Estimates, from a fitted model

Columns: ML-estimated enthalpy of formation [eV/atom]; ML-estimated total thermal conductivity [W/(m K)]
Mn2Sn11, -0.04, 11
PtBr4, -0.36, 1.4
Ta3Fe3Pb2O14, -2.30, 2.2
Mg3P2I6Br6, -0.89, 1.0
YbGe5, -0.28, 13
Ca5As3, -1.24, 2.1
Mo7Rh9, -0.21, 19
Na2PdF6, -2.23, 2.1
Ga2.88Sn0.12Ir, -0.42, 2.9
HHf, -0.45, 32
CoPd2 (Pnma), -0.04, 76
Mg(SbF6)2, -2.63, 2.2
Ta0.412Sb0.618Se2 (P-6m2), -0.49, 1.3
Dy(CuGe)2, -0.53, 36
SbCI, 0.65, 3.2
HgCo (Pm-3m), 0.20, 22